## triclinic Pd(AsF6)2 (P-1, No. 2)
ML-r2SCAN+rVV10 results
ΔHf: -2.1 eV atom⁻¹